Surrogate-model predictions

Crystal  Space group  System  Method  Remark  Result
monoclinic ZrO2  -  Ba on Zr's site next to F on O's site  ML-estimated HSE06  -  E_B (neutral) 4.1 eV
BAs  F-43m  diffusing Cr interstitials carrying total charge +2, zinc-blende  ML-estimated r2SCAN  -  diffusion barrier 2.06 eV
wurtzite beryllium oxide  -  migration of the vanadium interstitial, charge state +1  ML-predicted HSE06  -  migration barrier 1.63 eV
TiN  Fm-3m  K hopping via vacancies, rock-salt, on Ti's site, paired with a vacancy of Ti  estimated r2SCAN  -  kinetic barrier to long-range diffusion 3.71 eV
rhombohedral LaAlO3  -  Be at a site normally held by La and substitutional Re on the La site on neighbouring sites  ML-estimated HSE06  shallow levels aren't counted  (+3/+2) level measured from the valence band maximum 1.47 eV
Y3Al5O12  Ia-3d  migration of interstitial Br, garnet, charge -1  ML-estimated r2SCAN  -  activation energy for migration 1.09 eV
ZB InP  -  Hf on In's site next to Sc on In's site  ML-HSE06  -  binding energy when E_F lies at the conduction band's bottom 0 eV
zinc-blende GaAs  F-43m  Zr_Ga-Li_i complex  ML-predicted HSE06  -  binding energy (positive if they attract) (Zr_Ga(+1) + Li_i(+1) → Zr_Ga–Li_i(+2)) -0.26 eV
La2O3  -  Te_O + V_O complex in charge state +2, hexagonal  ML-predicted r2SCAN  -  migration barrier 2.15 eV
InGaAs2  P-4m2  migration of interstitial Al, ordered zinc-blende, charge +1  surrogate r2SCAN  -  long-range migration barrier 0.95 eV
zinc-blende ZnS  -  vacancy on the Zn site paired with a C atom at an interstitial site  ML-HSE06  shallow levels aren't counted  transition level below conduction band (-1/-2) 0.88 eV
h-BN  P63/mmc  one Na atom in place of a host B atom paired with substitutional Ga on the B site at nearest-neighbour distance  ML-predicted HSE06  shallow levels aren't counted  ε(-1/-2) − E_V 2.99 eV